{"formula": "Ra2YInSiTe5S", "sg": "Cmc21", "xc": "ML-DFT (r2SCAN)", "r2SCAN band gap without spin-orbit coupling [eV]": 1.03}
{"formula": "RbYMgS3", "sg": "Cmcm", "xc": "ML-DFT (r2SCAN)", "r2SCAN band gap without spin-orbit coupling [eV]": 3.36}
{"formula": "triclinic Se₁₀H₁₀S₈", "sg": "No. 2", "xc": "ML-DFT (r2SCAN)", "r2SCAN band gap without spin-orbit coupling [eV]": 1.40}
{"formula": "rhombohedral K₃Y₃ZrS₈", "sg": "No. 166", "xc": "ML-DFT (r2SCAN)", "r2SCAN band gap without spin-orbit coupling [eV]": 2.25}
{"formula": "orthorhombic CdAlF₅", "sg": "No. 19", "xc": "ML-DFT (r2SCAN)", "r2SCAN band gap without spin-orbit coupling [eV]": 5.53}
{"formula": "orthorhombic Ba₂MgZrS₅", "sg": "No. 36", "xc": "ML-DFT (r2SCAN)", "r2SCAN band gap without spin-orbit coupling [eV]": 1.45}
{"formula": "orthorhombic BaCuScTeSe₂", "sg": "No. 63", "xc": "ML-DFT (r2SCAN)", "r2SCAN band gap without spin-orbit coupling [eV]": 0.52}
{"formula": "monoclinic Cu₂CdOSeS₃", "sg": "No. 8", "xc": "ML-DFT (r2SCAN)", "r2SCAN band gap without spin-orbit coupling [eV]": 0.47}